Q: What does ML-r2SCAN+rVV10 give for a single titanium impurity atom in elemental bismuth-II?
A: The impurity solution energy relative to its pure element is 0.83 eV.

Task: estimate the ML-RPBE result for the (1 1 4) face of Ir<sub>3</sub>Si (I4/mmm).
Answer: DFT-RPBE adsorption energy E<sub>ads</sub> of H -0.42 eV